Machine-learned estimates follow: all values approximate what the named method would give, and none is a calculation or measurement. Some random noise has been added.

In the case of a substitutional N impurity complexed with a substitutional Hf impurity in diamond cubic elemental silicon, the association energy for neutral pair from neutral constituents (positive if bound) from ML-predicted HSE06 hybrid DFT is 1.85 eV.
As for Sn<sub>Si</sub>–Ag<sub>i</sub> in zincblende SiGe (F-43m, alloy with ordered site occupancy), the pair binding energy (neutral defects, positive = bound) with ML-predicted HSE06 hybrid DFT comes out at 0.2 eV.
Entry for Sr on Si's site next to interstitial F in zinc-blende SiGe (F-43m, an ordered alloy): ML-predicted HSE06 hybrid DFT Eb (neutral pair from neutral constituents, energy released on pairing) = 1.60 eV.
In this work, the association energy for neutral pair from neutral constituents (energy released on pairing) for Co on a lattice site adjacent to Pt on a lattice site in Ge at the ML-predicted HSE06 hybrid DFT level is about 0.3 eV.
Evaluating the E_b (neutral pair from neutral constituents, energy cost of separating the pair) for the sulfur–niobium complex (S_i–Nb_Ge) in diamond-cubic Ge (Fd-3m) with ML-predicted HSE06 hybrid DFT gives 1.9 eV.
At the ML-predicted HSE06 hybrid DFT level, the binding energy Eb for neutral pair from neutral constituents (isolated defects minus complex) for the Cu_Si–Zr_Si pair in zinc-blende Si0.5Ge0.5 (#216, ordered alloy phase) is 0.8 eV.
Here the E_bind (neutral defects, positive = bound) for the fluorine–phosphorus complex (F_Ge–P_Si) in zinc-blende SiGe (an ordered alloy) is given by ML-predicted HSE06 hybrid DFT as 1.6 eV.
Property: complex binding energy for neutral pair from neutral constituents (positive if bound); system: Nb in an interstitial position next to O on the Ge site in zinc-blende SiGe (F4̄3m, No. 216, long-range-ordered alloy); ML-predicted HSE06 hybrid DFT value: about 2.2 eV.
Our ML-predicted HSE06 hybrid DFT estimate of the pairing energy for neutral defects (positive means attraction) for Y on Ge's site next to interstitial F in zinc-blende SiGe (F-43m, an ordered alloy) is 2.2 eV.
For the vacancy-dopant cluster As3SiV in α-germanium (remark: all defects neutral), ML-predicted HSE06 hybrid DFT gives the total binding energy as 4.63 eV.
We consider substitutional Mg neighboring substitutional Fe in Ge, for which the ML-predicted HSE06 hybrid DFT pair binding energy (energy cost of separating the pair) for neutral defects is 0.7 eV.
We consider a Pt substitutional complexed with the H interstitial in Ge, for which the ML-predicted HSE06 hybrid DFT complex binding energy for neutral defects (positive = bound) is about 2.1 eV.
ML-predicted HSE06 hybrid DFT puts the pair binding energy (neutral defects, positive means attraction) for a substitutional chromium impurity complexed with a substitutional boron impurity in diamond-cubic Ge at 0.63 eV.
Q: What is the ML-predicted HSE06 hybrid DFT pairing energy (positive if bound) for neutral pair from neutral constituents for Al(Ge)-Co(i) in diamond-cubic Ge (Fd-3m)? A: 0.8 eV.
With exchange and correlation described by ML-predicted HSE06 hybrid DFT, the association energy for neutral pair from neutral constituents (energy released on pairing) for the (Li(i)–Mn(Si)) defect complex in zinc-blende SiGe (F-43m, #216, ordered alloy structure) is about 1.6 eV.
For one Ta atom in an interstitial position trapped by a monovacancy with one Ga substituted in its first shell in α-Ge, the attachment energy (one extra neutral interstitial joining a neutral cluster, positive if bound) expected from ML-predicted HSE06 hybrid DFT is about 3.1 eV.
ML-predicted HSE06 hybrid DFT predicts the binding energy of the complex (energy released on pairing) for neutral pair from neutral constituents for Pt on Si's site next to Sb on Si's site in zinc-blende SiGe (F-43m, an ordered alloy) to be 1.3 eV.
In this work, the interstitial binding energy (relative to the existing neutral cluster and a distant neutral interstitial, positive if bound) for an interstitial Au atom added to the vacancy-dopant cluster Be3V in diamond-cubic Ge (Fd-3m) at the ML-predicted HSE06 hybrid DFT level is 4.46 eV.
